# Properties predicted by machine learning for materials that may not exist

When orthorhombic Au2 Ca6 Rh4 Si3 in Imm2 is calculated with ML-DFT (r2SCAN), the ħω_p is 3.15 eV. When trigonal As1 Cs1 S2 Y2 in P-3m1 is calculated with ML-DFT (r2SCAN), the isotopically pure average lattice thermal conductivity at 300 K (r2SCAN, BTE) is 3.8 W m-1 K-1. When monoclinic O11 Sc2 Ti4 in C2/c is calculated with ML-DFT (r2SCAN) (remark: without LO-TO splitting), the ω_max(Γ) is 829 cm⁻¹. We ran ML-r²SCAN+rVV10 on Bi(0001) on MoN-ended MoN(11−20) (δ-MoN structure) (remark: this method failed a lab check) and found that its ideal work of separation is 1.26 J/m2. When Re3Ti on amorphous HfO2 with 4.5 O/nm² between them is calculated with ML-DFT (r2SCAN) (remark: a learned potential made the glass), the W_sep (unrelaxed) is 3.57 J/m2. We ran ML-DFT (r2SCAN) on orthorhombic Ga2 Te3 in Imm2 (remark: without LO-TO splitting) and found that its ω_max(Γ) is 234 cm⁻¹. When a (101)-oriented orthorhombic Al1 Co4 Hf3 surface in Pmmm is calculated with ML-DFT (r2SCAN), the electron work function is 3.83 eV. When Ca2GaTaO6 in P21/c is calculated with ML-DFT (r2SCAN), the hole effective mass mh* is 3.8 m_e. When amorphous Si19As13Se68 is calculated with an ML model of a learned potential, the mass density (ρ) is 3.50 g/cc. When a tetragonal Ca4Sb2O(001)/rhombohedral GeSb2Te4(0001) junction is calculated with ML-r²SCAN+rVV10 (remark: this method failed a lab check), the ideal work of separation is 0.42 J/m2. We ran ML-DFT (r2SCAN) on ScPd2Ga on AlGaSb2(001) and found that its interfacial energy per unit area (γ_int) is 0.44 J/m2. We ran an ML model of a dielectric-dependent hybrid with spin–orbit coupling on Sr0.5Pb0.5SnO3/AgNbO3 on SrZr0.25Hf0.75O3(001) (remark: this method failed a lab check) and found that its electron barrier from the first layer into the second layer is -0.70 eV. We ran ML-r²SCANh on SrNb2O6 in Pbam and found that its static dielectric constant κ is 55.4. When a BaZn electrode on HfO2 is calculated with ML-DFT (r2SCAN) (remark: a learned potential made the glass; this method failed a lab check), the effective work function (EWF) is 3.26 eV. We ran ML-r²SCAN and r²SCAN+rVV10 on monoclinic ordered ZrSe1.5S1.5 in Pm and found that its static dielectric constant κ is 10.8. When an orthorhombic MoO3(100)/rhombohedral SrCN2(01-12) junction is calculated with ML-r²SCAN+rVV10 (remark: this method failed a lab check), the ideal work of separation is 0.42 J/m2. We ran ML-r²SCAN+rVV10 on trigonal Al1 Sb1 Te3 in P-3m1 and found that its incompressibility is 29.2 GPa. When N at the S position (N_S) in orthorhombic Ge1 S2 Tl1 in Pnma is calculated with ML-hybrid DFT (HSE06) (remark: further charges may be stable), the acceptor ionization energy (0/-) is 0.53 eV. When S at the P position (S_P) in cubic P2 Pt1 in Pa-3 is calculated with ML-DD-RSH-CAM (remark: further charges may be stable), the (+/0) thermodynamic transition level above the valence band edge is 1.39 eV. We ran ML-hybrid DFT (HSE06) on monoclinic Ca1 In1 Ir1 Sn1 in Cm and found that its estimated energy band gap is 0.00 eV. We ran ML-r²SCAN+rVV10 on the (110) surface of Ca2Zn3Ga5 in P-4m2 and found that its surface formation energy is 1.07 J/m2. When rhombohedral Na1 O14 Se2 Ta3 in R32 is calculated with ML-hybrid DFT (HSE06), the estimated energy band gap is 4.33 eV. When KTa0.75Nb0.25O3/PbTiO3 on PbHf0.75Ti0.25O3(001) is calculated with an ML model of a dielectric-dependent hybrid with spin–orbit coupling (remark: this method failed a lab check), the electron barrier from the first layer into the second layer is -0.05 eV. We ran ML-r²SCAN+rVV10 on monolayer h-BN on AuAl2(111) and found that its Wad (unrelaxed) is 0.30 J/m2.